Estimated by a model fitted to DFT

Within ML-r2SCAN+rVV10, YSe(100) grown on TaN(10-10) (P-62m) is found to have an interfacial work of separation of 2.71 J/m2.
Fm-3m ThN(100) on Fddd TiSi2(111) was studied in ML-r2SCAN+rVV10, where its interfacial work of separation equals 2.08 J/m2.
Within ML-r2SCAN+rVV10, Ru(10-10) grown on Ba2CaWO6(110) (remark: this method failed a lab check: work of separation) is found to have an interfacial work of separation of 2.06 J/m2.
Ca(110) grown on KNdTe2(10-14) was studied in ML-r2SCAN+rVV10 (remark: this method failed a lab check: work of separation), where its interfacial work of separation equals 0.7 J/m2.
P4/mmm CoPt(100) on Pbam Y4C5(110) was studied in ML-r2SCAN+rVV10, where its interfacial work of separation equals 3.2 J/m2.
Within ML-r2SCAN+rVV10, BaNb7O9(001) grown on TiGe2(010) is found to have an interfacial work of separation of 1.05 J/m2.
Ti(10-11) grown on Mo3B2(110) was studied in ML-r2SCAN+rVV10, where its interfacial work of separation equals 5.85 J/m2.
NiAs(10-10) grown on YNi2(110) was studied in ML-r2SCAN+rVV10, where its interfacial work of separation equals 3.2 J/m2.